Predictions of a model fitted to DFT for possibly hypothetical materials

Formula	Symmetry	Method	K<sub>0</sub> [GPa]
C<sub>7</sub>H<sub>12</sub>ClCuN<sub>5</sub>O<sub>6</sub>	No. 2	ML-r2SCAN+rVV10	20.8
SmHfF7	P21/c	ML-DFT (r2SCAN)	57
NaAg<sub>2</sub>Fe<sub>5</sub>S<sub>9</sub>	No. 4	ML-DFT (r2SCAN)	38.0
ZrPt<sub>4</sub>Ga<sub>6</sub>	No. 147	ML-DFT (r2SCAN)	150
Re5Si3	I4/mcm	ML-DFT (PBEsol)	307
DyNiGa<sub>4</sub>	No. 63	ML-DFT (r2SCAN)	100
Ba<sub>7</sub>YIn<sub>2</sub>Ag<sub>6</sub>	No. 11	ML-DFT (r2SCAN)	23.4
KEuHfMoO<sub>6</sub>	No. 216	ML-DFT (r2SCAN)	189
MnAu<sub>6</sub>Al	No. 139	ML-DFT (r2SCAN)	142
samarium tantalate (SmTaO<sub>4</sub>)	No. 13	ML-r2SCAN+rVV10	168
Pb<sub>3</sub>TaO	No. 221	ML-DFT (r2SCAN)	85
CaNb<sub>2</sub>N<sub>4</sub>	No. 62	ML-DFT (r2SCAN)	184
CaBr<sub>2</sub>F<sub>8</sub>	No. 97	ML-r2SCAN+rVV10	35.7
Cs<sub>4</sub>RbV<sub>2</sub>InFe<sub>2</sub>S<sub>10</sub>	No. 15	ML-r2SCAN+rVV10	22.3
LuZrAl<sub>2</sub>	No. 63	ML-DFT (r2SCAN)	89
InY<sub>2</sub>Cu	No. 35	ML-DFT (r2SCAN)	64